Estimates for ideal, clean interfaces

film of TiC(100) on Bi2Se3O10(110) by estimated r2SCAN+rVV10 (remark: this method failed a lab check: work of separation) -> work of separation W_sep 1.04 J/m^2
film of NbO(100) on TaN(11-20) [P-62m] by estimated r2SCAN+rVV10 -> work of separation W_sep 5.1 J/m^2
Pm-3m Sr3SnO(100) on Fm-3m BaF2(111) by estimated r2SCAN+rVV10 (remark: this method failed a lab check: work of separation) -> work of separation W_sep 0.7 J/m^2
film of Ni(100) on BaNb4O6(001) by estimated r2SCAN+rVV10 -> work of separation W_sep 1.87 J/m^2
film of ZrNi3(0001) on fcc Co(111) by estimated r2SCAN+rVV10 -> work of separation W_sep 4.09 J/m^2
film of Ti2AlN(0001) on Cu(100) by estimated r2SCAN+rVV10 -> work of separation W_sep 4.52 J/m^2
film of RuB2(001) on TaNi3(010) by estimated r2SCAN+rVV10 -> work of separation W_sep 5.56 J/m^2
film of TaS2(0001) on BiOBr(001) by estimated r2SCAN+rVV10 (remark: this method failed a lab check: work of separation) -> work of separation W_sep 0.24 J/m^2
Be(0001)/Na2O(110) by estimated r2SCAN+rVV10 (remark: this method failed a lab check: a work of adhesion's change between two substrates) -> work of separation W_sep 1.44 J/m^2
film of Cr(100) on cubic TaN(100) by estimated r2SCAN+rVV10 -> work of separation W_sep 2.03 J/m^2
film of Fe(110) on TaO2(110) by estimated r2SCAN+rVV10 -> work of separation W_sep 2.31 J/m^2
film of ilmenite-type CaSnO3(10-14) on YNiBi(110) by estimated r2SCAN+rVV10 -> work of separation W_sep 1.38 J/m^2
I-42d SiO2(001) on F-43m ZnS(100) by estimated r2SCAN+rVV10 -> work of separation W_sep 1.97 J/m^2
F-43m VFeSb(110) on Fm-3m CsH(100) by estimated r2SCAN+rVV10 -> work of separation W_sep 1 J/m^2
P63mc ZnO(10-10) on Pnna BiNbO4(110) by estimated r2SCAN+rVV10 -> work of separation W_sep 1.17 J/m^2
Im-3m Li(110) on Pm-3m ScPt3(111) by estimated r2SCAN+rVV10 -> work of separation W_sep 2.68 J/m^2